Learned estimates of DFT results for known or invented materials (not simulated directly).

| Formula | Symmetry | Functional | ε_s |
|---|---|---|---|
| BaSb2Al4O12 | C2/c | ML-r2SCAN | 10.0 |
| Cu3MgV4O14 | P1 | ML-r2SCAN+U, with HSE06's ε∞ | 9.5 |
| orthorhombic Tl₂InI₃ (thallium indium iodide) | No. 71 | ML-r2SCAN and r2SCAN+rVV10 | 22.0 |
| rhombohedral Ca₂AuN (calcium gold nitride) | No. 166 | ML-r2SCAN and r2SCAN+rVV10 | 25.1 |
| monoclinic C₇H₉NO₆S | No. 7 | ML-HSE06 | 4.20 |
| Hf3P6Se8O35 | P1 | ML-r2SCAN | 8.9 |
| orthorhombic YInTe₃ (yttrium indium telluride) | No. 36 | ML-r2SCAN and r2SCAN+rVV10 | 12.7 |
| hexagonal YGaO₃ (yttrium gallium oxide) | No. 185 | ML-r2SCAN | 12.7 |
| rhombohedral BaCa₈Sb₆ (barium calcium antimonide) | No. 148 | ML-r2SCAN and r2SCAN+rVV10 | 13.6 |
| tetragonal K₅Te₃ (potassium telluride) | No. 87 | ML-r2SCAN and r2SCAN+rVV10 | 7.9 |
| orthorhombic CuF₄ (copper fluoride) | No. 43 | ML-r2SCAN and HSE06 | 5.65 |
| tetragonal CuHg₂AlTe₄ (copper mercury aluminum telluride) | No. 82 | ML-r2SCAN+rVV10 | 16.3 |
| orthorhombic CaV₄O₁₁ (calcium vanadium oxide) | No. 63 | ML-r2SCAN | 10.4 |
| tetragonal Sr₂Ba₂P₂O | No. 139 | ML-r2SCAN and r2SCAN+rVV10 | 30.1 |
| La2MgZnSe5 | Cmc21 | ML-r2SCAN and PBEsol+U | 20.7 |
| Li4Zn2MoO8 | C2/m | ML-r2SCAN | 24.0 |
| Na2BeSiSe4 | I-42m | ML-r2SCAN and r2SCAN+rVV10 | 10.6 |
| monoclinic BaInF₆ (barium indium fluoride) | No. 13 | ML-r2SCAN | 10.2 |
| cubic Fe₄Pu₃EuCa₁₂Na₁₂O₄₈ | No. 204 | ML-r2SCAN+U and HSE06 | 12.3 |
| trigonal gadolinium aluminium garnet (Gd₃Al₅O₁₂) | No. 164 | ML-r2SCAN | 12.9 |
| hexagonal Ba₂GaO₃ (barium gallium oxide) | No. 186 | ML-r2SCAN+U and HSE06 | 16.6 |
| orthorhombic rubidium tetrathiotungstate (Rb₂WS₄) | No. 62 | ML-r2SCAN and r2SCAN+rVV10 | 6.9 |
| monoclinic Sr₂ZnZrS₅ (strontium zinc zirconium sulfide) | No. 15 | ML-r2SCAN | 28.2 |
| rhombohedral LiGa₆Si (lithium gallium silicide) | No. 166 | ML-r2SCANh | 20.3 |
| tetragonal FeCa₂O₃Br | No. 129 | ML-r2SCAN+U+rVV10 and HSE06 | 15.3 |
| monoclinic Ga₃Li₄Si₃O₁₂Cl | No. 8 | ML-r2SCAN | 5.50 |
| tetragonal ZnGeTa₂O₈ | No. 113 | ML-HSE06 | 29.2 |
| monoclinic BaGe₁₅Te₁₃S₅ | No. 6 | ML-r2SCAN and r2SCAN+rVV10 | 51.7 |
| trigonal Sn₂PoS₆ | No. 162 | ML-r2SCAN and r2SCAN+rVV10 | 25.0 |
| Ra4GeO6 | R-3c | ML-r2SCAN and HSE06 | 23.0 |
| orthorhombic MgBe₂Se₃ (magnesium beryllium selenide) | No. 44 | ML-r2SCAN | 7.6 |